Estimated by a model fitted to DFT

{"formula": "HfO2", "sg": "Pca21", "case": "vanadium migration by the interstitial mechanism, polar orthorhombic, charge +3", "xc": "estimated HSE06", "migration barrier [eV]": 2.73}
{"formula": "monoclinic ZrO2", "case": "first-neighbour pair formed by the Fe-on-Zr substitution and an interstitial Co atom", "xc": "ML-predicted HSE06", "remark": "shallow levels aren't counted", "ε(-2/-3) − E_V [eV]": 5.19}
{"formula": "tungsten disulphide", "sg": "P63/mmc, no. 194", "case": "diffusion of interstitial vanadium, bulk 2H, q=0", "xc": "surrogate r²SCAN", "migration barrier [eV]": 1.42}
{"formula": "anatase TiO2", "sg": "I41/amd", "case": "substitutional I on the O site next to Sn substituting for Ti", "xc": "surrogate HSE06", "reaction energy gain for I_O(+5) + Sn_Ti(0) + h⁺ → I_O–Sn_Ti(+6) [eV]": -0.17}
{"formula": "4H-SiC", "case": "Ba_Si-Sb_Si pair", "xc": "ML-estimated HSE06", "E_B (neutral) [eV]": 2.17}
{"formula": "BN", "case": "Cr atom at an interstitial site, q = +1, hexagonal", "xc": "estimated r2SCAN", "diffusion barrier [eV]": 0.35}
{"formula": "β-Ga2O3", "case": "single B atom replacing Ga in the first coordination shell of the Ni-on-Ga substitution", "xc": "estimated HSE06", "remark": "shallow levels aren't counted", "thermodynamic 0/-1 level above the valence band [eV]": 1.6}
{"formula": "GeO2", "sg": "P42/mnm", "case": "Fe_int(+3), rutile", "xc": "estimated HSE06", "migration barrier [eV]": 0.82}
{"formula": "tetragonal SrTiO3", "case": "F in interstitial configuration [+1]", "xc": "surrogate r2SCAN", "hopping barrier for long-range diffusion [eV]": 1.84}
{"formula": "zinc-blende SiGe", "sg": "F-43m", "case": "nearest-neighbour pair of Se at a site normally held by Ge and N at an interstitial site, an ordered alloy", "xc": "surrogate HSE06", "neutral-state association energy [eV]": 1.2}
{"formula": "InGaZnO4", "sg": "P2/m", "case": "substitutional N on the O site and Mg on the In sublattice on neighbouring sites, an ordered alloy", "xc": "ML-estimated HSE06", "remark": "shallow levels aren't counted", "transition level above valence band (+3/-1) [eV]": 1.56}
{"formula": "silicon", "case": "complex of an Au atom occupying a Si site and substitutional Zn on the Si sublattice", "xc": "ML-predicted HSE06", "remark": "shallow levels aren't counted", "transition level above valence band (0/-1) [eV]": 0.38}